Surrogate-model predictions

When the P$\bar{6}$m2 WN(10$\bar{1}$0)/Pmmn Cu$_{3}$Sn(021) interface is calculated with surrogate r2SCAN+rVV10, the W$_{sep}$ is 1.1 J m-2.
We ran surrogate r2SCAN+rVV10 on the P4/mmm FePt(100)/R$\bar{3}$m Cs$_{2}$O(10$\bar{1}$4) interface (remark: this method failed a lab check: work of separation) and found that its W$_{sep}$ is 1.6 J m-2.
When the Pm$\bar{3}$m HoRh(100)/Fm$\bar{3}$m NaI(100) interface is calculated with surrogate r2SCAN+rVV10 (remark: this method failed a lab check: work of separation), the W$_{sep}$ is 0.7 J m-2.
When the Im$\bar{3}$m Li(110)/P$\bar{3}$m1 MgBr$_{2}$(0001) interface is calculated with surrogate r2SCAN+rVV10 (remark: this method failed a lab check: work of separation), the W$_{sep}$ is 0.27 J m-2.